# Surrogate-model predictions for possibly hypothetical materials (not calculations)

With ML-r2SCAN, we obtain for a solid solution of lithium in silver at a temperature of 750 K a free energy of solute segregation to grain boundaries of -0.09 eV.
Calculations on the interface between Ba3Si and a-Al2O3 with ML-r2SCAN (remark: a learned potential made the glass; this method failed a lab check) yield an eWF of 3.21 eV.
With ML-r2SCAN, we obtain for Dy2AgGa6 (space group C2/m, no. 12) a bulk elastic modulus of 84 GPa.
With ML-r²SCAN+U+rVV10, we obtain for KCoSrCl6 (space group P1, no. 1) a predicted Eg of 1.43 eV.
With ML-r²SCAN+rVV10, we obtain for CuPd(110) on Mg-ended MgB2(0001) (aluminium diboride structure) (remark: this method failed a lab check) a separation work of 3.45 J/m2.
With ML-r²SCAN+rVV10, we obtain for a-La25.9Zr16.6O28.8N28.8 (remark: a learned potential made the glass) a mass density of 5.89 g/cc.
Calculations on a zircon-type ZrSiO4(100)/anosovite-type Ta3N5(001) heterostructure with ML-r²SCAN+rVV10 with HSE06 band edges yield a valence band lineup (ZrSiO4 measured from Ta3N5) of -2.86 eV.
Calculations on face-centered cubic Pt(110) on a rhombohedral MgCN2(01-12) substrate with ML-r²SCAN+rVV10 with HSE06 band edges (remark: this method failed a lab check) yield a ΦBn of 3.01 eV.
Calculations on Tl10Te2Se3 (space group R3) with ML-r²SCAN+rVV10 yield a predicted Eg of 0.82 eV.
Calculations on NaYI4 (space group P2/m, no. 10) with ML-r²SCAN+D4 yield a static relative permittivity of 7.0.
With ML-r2SCAN, we obtain for an amorphous SiO2–HfO2 dielectric stack incorporating a layer of Be–Tm–O with cation fractions of 50% Be and 50% Tm (remark: a learned potential made the glass; this method failed a lab check; the HfO2 is largely crystalline) a threshold-voltage change (ΔVTH) of -0.133 V.
With an ML model of a dielectric-dependent hybrid with spin–orbit coupling, we obtain for the La0.5Y0.5Al0.5In0.5O3/NaSbO3 interface grown on PbTiO3(001) (remark: this method failed a lab check) a conduction band lineup (NaSbO3 measured from La0.5Y0.5Al0.5In0.5O3) of -3.79 eV.
Calculations on Os4GeAl3 (space group P21) with ML-r2SCAN yield a predicted Eg of 0.00 eV.
Calculations on the interface between Zr3V and a-Al2O3 with ML-r2SCAN (remark: a learned potential made the glass) yield a work of adhesion Wad for rigid separation of 3.83 J/m2.
With ML-r2SCAN, we obtain for RbSr2RuO5 (space group Immm, no. 71) a CBM effective mass of 3.9 mₑ.
With ML-r2SCAN, we obtain for BaMo9Ge2 (space group I41/amd, no. 141) an enthalpy of formation of -0.03 eV per atom.